Surrogate-model predictions

{"formula": "zinc-blende GaAs", "sg": "F-43m", "case": "Ag occupying one Ga site with Cu at a site normally held by Ga as its nearest neighbour", "xc": "surrogate HSE06", "fixed-charge binding energy (q = -4) [eV]": -1.1}
{"formula": "2H-WSe2", "sg": "P63/mmc", "case": "B substituting for W next to a P atom occupying a Se site", "xc": "surrogate HSE06", "binding energy (positive if they attract) (between neutral defects) [eV]": 0.63}